Output of a DFT surrogate for possibly hypothetical materials (not simulated directly).

ML-r2SCAN run on orthorhombic calcium dichromate [Aem2], temperature: 300 finished: κ_L (avg., isotopically pure, 300 K, r2SCAN-BTE) = 0.85 W/m·K
ML-r2SCAN run on Al21Nb14Ni61W4 glass (remark: a learned potential made the glass) finished: ΔE_f = -0.24 eV atom⁻¹
ML-r2SCAN run on SrHf14Mg7 [R-3m] finished: Drude plasma frequency = 2.16 eV
ML-r2SCAN with HSE06's shift run on Hf43Se14Te43 glass (remark: a learned potential made the glass; this method failed a lab check) finished: estimated E_g (Tauc) = 1.90 eV